{"formula": "AlAsP (P fraction 0.8125)–SiSn (Sn fraction 0.125) heterointerface grown on Sn(110)", "xc": "ML-HSE06+SOC", "remark": "this method failed a lab check", "band offset CBM(Si0.875Sn0.125) − CBM(AlAs0.1875P0.8125) [eV]": -0.3}
{"formula": "As10Se2S3O10", "sg": "P63cm", "case": "Co on As's site", "xc": "ML-r2SCAN+rVV10 with HSE06 band edges", "remark": "further charges may be stable", "acceptor level (−1/0) above E_v [eV]": 1.1}
{"formula": "(0001) AcTlS2 surface", "sg": "#166", "xc": "ML-r2SCAN+rVV10", "ionization potential (IP) [eV]": 4.9}
{"formula": "Pm-3n V3Sn(110) on P63/mmc AgAlO2(10-10)", "xc": "ML-r2SCAN+rVV10 with HSE06 band edges", "remark": "this method failed a lab check", "barrier height Φ_Bn [eV]": 0.7}